Within ML-HSE06 with spin–orbit coupling, Si0.21875Ge0.78125/Si0.25Ge0.75 on GaAs(001) (remark: this method failed a lab check) is found to have a barrier height for holes going from Si0.21875Ge0.78125 to Si0.25Ge0.75 of 0.0 eV. In0.875Ga0.125As/Al0.875Ga0.125As0.3125Sb0.6875 on InAs(001) was studied in ML-HSE06 with spin–orbit coupling (remark: this method failed a lab check), where its barrier height for holes going from In0.875Ga0.125As to Al0.875Ga0.125As0.3125Sb0.6875 equals -0.1 eV. AlxGa1−xSb (x = 0.6875)/AlxGa1−xSb (x = 0.875), strained to GaSb (110) was studied in ML-HSE06 with spin–orbit coupling (remark: this method failed a lab check), where its barrier height for holes going from Al0.6875Ga0.3125Sb to Al0.875Ga0.125Sb equals 0.1 eV. Within ML-HSE06 with spin–orbit coupling, In0.6875Ga0.3125As0.5625P0.4375/In0.625Al0.375Sb on GaAs0.9375Sb0.0625(001) (remark: this method failed a lab check) is found to have a barrier height for holes going from In0.6875Ga0.3125As0.5625P0.4375 to In0.625Al0.375Sb of -1.2 eV. Within ML-HSE06 with spin–orbit coupling, InxAl1−xN (x = 0.375)/InxGa1−xN (x = 0.375), strained to In0.1875Ga0.8125N (0001) (remark: this method failed a lab check) is found to have a barrier height for holes going from In0.375Al0.625N to In0.375Ga0.625N of -0.3 eV. Zn0.25Cd0.75S0.875Se0.125/In0.6875Ga0.3125As0.9375Sb0.0625, strained to InP (001) was studied in ML-HSE06 with spin–orbit coupling (remark: this method failed a lab check), where its barrier height for holes going from Zn0.25Cd0.75S0.875Se0.125 to In0.6875Ga0.3125As0.9375Sb0.0625 equals -1.4 eV. Within ML-HSE06 with spin–orbit coupling, In0.25Ga0.75As0.625Sb0.375/Al0.25Ga0.75As0.1875Sb0.8125, strained to GaAs0.125Sb0.875 (001) (remark: this method failed a lab check) is found to have a barrier height for holes going from In0.25Ga0.75As0.625Sb0.375 to Al0.25Ga0.75As0.1875Sb0.8125 of 0.0 eV. Within ML-HSE06 with spin–orbit coupling, InxGa1−xAs (x = 0.375)/MgS1−xSex (x = 0.125), strained to GaAs (110) (remark: this method failed a lab check) is found to have a barrier height for holes going from In0.375Ga0.625As to MgS0.875Se0.125 of 2.5 eV. In0.1875Ga0.8125As0.625P0.125Sb0.25/InxAl1−xAs (x = 0.5), strained to InP (001) was studied in ML-HSE06 with spin–orbit coupling (remark: this method failed a lab check), where its barrier height for holes going from In0.1875Ga0.8125As0.625P0.125Sb0.25 to In0.5Al0.5As equals 0.5 eV. Within ML-HSE06 with spin–orbit coupling, Si0.96875Ge0.03125/Si0.0625Ge0.9375 on Si0.75Ge0.25(001) (remark: this method failed a lab check) is found to have a barrier height for holes going from Si0.96875Ge0.03125 to Si0.0625Ge0.9375 of -0.8 eV. Cd0.25Mg0.75S0.875Se0.125/GaAs0.5P0.5 on Al0.625Ga0.375P(001) was studied in ML-HSE06 with spin–orbit coupling (remark: this method failed a lab check), where its barrier height for holes going from Cd0.25Mg0.75S0.875Se0.125 to GaAs0.5P0.5 equals -1.8 eV. InxGa1−xN (x = 0.125)/Mg0.25Cd0.0625Zn0.6875O, strained to Mg0.3125Zn0.6875O (0001) was studied in ML-HSE06 with spin–orbit coupling (remark: this method failed a lab check), where its barrier height for holes going from In0.125Ga0.875N to Mg0.25Cd0.0625Zn0.6875O equals 0.3 eV. Al0.5625Ga0.4375N/Mg0.375Zn0.625O on GaN(0001) was studied in ML-HSE06 with spin–orbit coupling (remark: this method failed a lab check), where its barrier height for holes going from Al0.5625Ga0.4375N to Mg0.375Zn0.625O equals -0.1 eV. GaAs1−xSbx (x = 0.0625)/GaAs1−xPx (x = 0.5), strained to GaAs (110) was studied in ML-HSE06 with spin–orbit coupling (remark: this method failed a lab check), where its barrier height for holes going from GaAs0.9375Sb0.0625 to GaAs0.5P0.5 equals 0.3 eV. InAs0.5P0.3125Sb0.1875/AlP1−xSbx (x = 0.125), strained to In0.625Al0.375As (001) was studied in ML-HSE06 with spin–orbit coupling (remark: this method failed a lab check), where its barrier height for holes going from InAs0.5P0.3125Sb0.1875 to AlP0.875Sb0.125 equals 0.5 eV. Within ML-HSE06 with spin–orbit coupling, InxGa1−xP (x = 0.875)/In0.5Ga0.5As0.9375P0.0625, strained to AlAs (001) (remark: this method failed a lab check) is found to have a barrier height for holes going from In0.875Ga0.125P to In0.5Ga0.5As0.9375P0.0625 of -0.5 eV. Within ML-HSE06 with spin–orbit coupling, Al0.9375Ga0.0625As0.1875P0.8125/AlP on GaAs0.5625P0.4375(001) (remark: this method failed a lab check) is found to have a barrier height for holes going from Al0.9375Ga0.0625As0.1875P0.8125 to AlP of 0.1 eV. Ge/GaP1−xSbx (x = 0.125), strained to Ge (001) was studied in ML-HSE06 with spin–orbit coupling (remark: this method failed a lab check), where its barrier height for holes going from Ge to GaP0.875Sb0.125 equals 0.6 eV. Within ML-HSE06 with spin–orbit coupling, Al0.4375Ga0.5625As0.4375P0.5625/Zn0.9375Mg0.0625S0.3125Se0.6875, strained to GaAs (110) (remark: this method failed a lab check) is found to have a barrier height for holes going from Al0.4375Ga0.5625As0.4375P0.5625 to Zn0.9375Mg0.0625S0.3125Se0.6875 of 0.8 eV. AlxGa1−xN (x = 0.75)/InxGa1−xN (x = 0.1875), strained to GaN (0001) was studied in ML-HSE06 with spin–orbit coupling (remark: this method failed a lab check), where its barrier height for holes going from Al0.75Ga0.25N to In0.1875Ga0.8125N equals -0.7 eV. InxGa1−xP (x = 0.5)/AlxGa1−xAs (x = 0.9375), strained to Ge (110) was studied in ML-HSE06 with spin–orbit coupling (remark: this method failed a lab check), where its barrier height for holes going from In0.5Ga0.5P to Al0.9375Ga0.0625As equals 0.1 eV. Within ML-HSE06 with spin–orbit coupling, Al0.1875Ga0.8125As0.375Sb0.625/Al0.25Ga0.75Sb on In0.1875Ga0.8125Sb(001) (remark: this method failed a lab check) is found to have a barrier height for holes going from Al0.1875Ga0.8125As0.375Sb0.625 to Al0.25Ga0.75Sb of 0.0 eV. Within ML-HSE06 with spin–orbit coupling, In0.625Al0.375As0.375P0.625/GaSb, strained to InSb (001) (remark: this method failed a lab check) is found to have a barrier height for holes going from In0.625Al0.375As0.375P0.625 to GaSb of -0.6 eV. Within ML-HSE06 with spin–orbit coupling, Al0.125Ga0.875As0.375Sb0.625/In0.6875Ga0.3125P0.6875Sb0.3125, strained to Ge0.90625Sn0.09375 (001) (remark: this method failed a lab check) is found to have a barrier height for holes going from Al0.125Ga0.875As0.375Sb0.625 to In0.6875Ga0.3125P0.6875Sb0.3125 of 0.3 eV. Within ML-HSE06 with spin–orbit coupling, AlAs1−xSbx (x = 0.4375)/InxAl1−xSb (x = 0.1875), strained to InP (001) (remark: this method failed a lab check) is found to have a barrier height for holes going from AlAs0.5625Sb0.4375 to In0.1875Al0.8125Sb of -0.7 eV. In0.4375Ga0.5625As/CdS on GaAs(001) was studied in ML-HSE06 with spin–orbit coupling (remark: this method failed a lab check), where its barrier height for holes going from In0.4375Ga0.5625As to CdS equals 1.5 eV. Within ML-HSE06 with spin–orbit coupling, In0.0625Al0.9375As0.5625P0.4375/InxAl1−xAs (x = 0.25), strained to InP (110) (remark: this method failed a lab check) is found to have a barrier height for holes going from In0.0625Al0.9375As0.5625P0.4375 to In0.25Al0.75As of -0.1 eV. GaAs/Al0.1875Ga0.8125As0.125P0.875, strained to GaP (110) was studied in ML-HSE06 with spin–orbit coupling (remark: this method failed a lab check), where its barrier height for holes going from GaAs to Al0.1875Ga0.8125As0.125P0.875 equals 0.8 eV. CdSe/Zn0.25Cd0.75Se on InP(110) was studied in ML-HSE06 with spin–orbit coupling (remark: this method failed a lab check), where its barrier height for holes going from CdSe to Zn0.25Cd0.75Se equals 0.1 eV. InxAl1−xSb (x = 0.4375)/In0.125Al0.75Ga0.125As0.1875Sb0.8125, strained to InAs (001) was studied in ML-HSE06 with spin–orbit coupling (remark: this method failed a lab check), where its barrier height for holes going from In0.4375Al0.5625Sb to In0.125Al0.75Ga0.125As0.1875Sb0.8125 equals 0.3 eV. InP/In0.625Al0.375As0.4375P0.5625 on GaAs(110) was studied in ML-HSE06 with spin–orbit coupling (remark: this method failed a lab check), where its barrier height for holes going from InP to In0.625Al0.375As0.4375P0.5625 equals 0.0 eV. Within ML-HSE06 with spin–orbit coupling, Ge/AlxGa1−xP (x = 0.875), strained to In0.1875Al0.8125P (110) (remark: this method failed a lab check) is found to have a barrier height for holes going from Ge to Al0.875Ga0.125P of 1.7 eV.